| Formula | Space group | Method | Electronic polarisability [Å³ per formula unit] |
|---|---|---|---|
| Cs3SbO8 | I-42m | ML-DFT-HSE06 | 19 |
| Ag2HgGeTe2S2 | C2 | ML-DFT-HSE06 | 37 |
| ReCdF6 | R-3 | ML-DFT-HSE06 | 9 |
| YAlSeO6 | P-31c | ML-DFT-r2SCAN | 11 |
| Ge4Er6O13 | Iba2 | ML-DFT-r2SCAN | 47 |
| ErGaO4 | I4122 | ML-DFT-HSE06 | 8 |
| Ga4MnLa3Cs3Te13 | P-1 | ML-r²SCAN and HSE06 | 85 |
| GeSiS | P31 | ML-r²SCAN and r²SCAN+rVV10 | 11 |
| YN3O9 | R3 | ML-DFT-HSE06 | 13 |
| Ag6ZrWSe8 | F-43m | ML-DFT-HSE06 | 68 |
| GaAsOSe3 | P1 | ML-DFT-HSE06 | 21 |
| Zn2NF | Pna21 | ML-DFT-HSE06 | 6.0 |